Please note that all values here are machine-learned estimates of the indicated method's results, not actual calculations or measurements. Some random noise has been added.

Result for Sb substituting for Ge at the boundary between Ge(111) and a film of Zr2Si (relaxed from COD 2310931) (remark: an idealized interface), ML-predicted r2SCAN meta-GGA level, interfacial segregation energy: -1.7 eV.
The ML-predicted r2SCAN meta-GGA prediction for the segregation energy per dopant atom of the Ni3Ge (Cu3Au type)/Si(100) interface with an interstitial Hf atom (remark: an idealized interface) is -2.9 eV.
Property: segregation energy (best interface site versus semiconductor bulk, negative values favour pile-up); system: interstitial Au at the Sr/Si(110) interface (remark: an idealized interface); ML-predicted r2SCAN meta-GGA value: -3.2 eV.
At the ML-predicted r2SCAN meta-GGA level, the segregation energy per dopant atom for an interstitial Cr atom at the interface of Si(110) with an overlayer of PdSn3 (relaxed from COD 1536193) (remark: an idealized interface) is -1.2 eV.
Based on ML-predicted r2SCAN meta-GGA, the minimum segregation energy (interface minus semiconductor interior, at the most favourable site) for the Fe interstitial at the amorphous Ti0.8B0.2O1.63N0.18/SiGe(100) interface (remark: an idealized interface; a learned potential made the glass) is estimated at -0.2 eV.
[ML-predicted r2SCAN meta-GGA] The segregation energy (final minus initial energy as the dopant leaves the semiconductor interior for the best interface site) for an interstitial Zn atom sitting between the Pt film and the Si(111) surface (remark: an idealized interface) is about -3.3 eV.
Evaluating the segregation energy (energy change on moving the dopant from inside the semiconductor to its most stable interface site) for the Sb_Si substitutional defect at the buried interface of amorphous HfTiO4-covered Si(100) (remark: an idealized interface; a learned potential made the glass) with ML-predicted r2SCAN meta-GGA gives 0.1 eV.
Using ML-predicted r2SCAN meta-GGA, we find that the bulk-to-interface segregation energy for Be occupying one Ge site sitting between the GdSi2 film and the Ge(111) surface (remark: an idealized interface) is -0.93 eV.
The ML-predicted r2SCAN meta-GGA data give the dopant segregation energy (best interface site relative to the semiconductor interior, negative if the interface is preferred) for Sb on the Si sublattice at the plane of contact between CaBi2 and Si(100) (remark: an idealized interface) as -2.0 eV.
ML-predicted r2SCAN meta-GGA predicts the segregation energy (dopant energy at the best interface site minus that inside the semiconductor) for the P_Si substitutional defect placed at the EuSi2-on-Si(110) interface (remark: an idealized interface) to be -1.5 eV.
